Estimates, from a fitted model

For each compound: ML-estimated average volume per atom [Å³/atom]; ML-estimated highest zone-centre phonon frequency [cm⁻¹]; ML-estimated formation energy [eV/atom]; ML-estimated bulk modulus B [GPa]; ML-estimated Debye temperature θ_D [K]
K₂BaCoV₂Se₈ | 27.3 362 -1.06 21.3 169
BaS₀.₂Se₀.₈F | 24.2 427 -2.92 42.8 228
SnTeO₄ | 14.06 802 -1.51 47.1 281
Gd₆SiRu₂ | 25.2 239 -0.46 59 192
TaAsO5 | 14.56 1037 -2.26 67 373
BaTa4O11 | 13.16 902 -3.21 173 304
EuBr₃ (europium(III) bromide) | 30.1 183 -2.03 23.8 149
Li₂IH₆O₆ | 10.05 2757 -1.16 24.8 332
Sr3KBe3B3O9Br4 | 16.91 1455 -2.80 51 330
Na₂PdC₄As₄ | 21.7 1478 0.32 18.8 178
BaHoAgS₃ | 24.1 276 -1.87 56 250
ZnH₃C₂SeN₃Cl₂ | 15.31 3280 -0.28 13.5 217
GeP2 | 18.50 427 -0.11 41.5 346
P₂Pr₂Rb₂Se₉ | 29.7 420 -1.20 22.4 172
CsHCu₂O₆Br₂ | 16.99 1385 -0.66 25.7 199
AgZr₂(SbO₄)₃ | 13.33 871 -2.20 156 443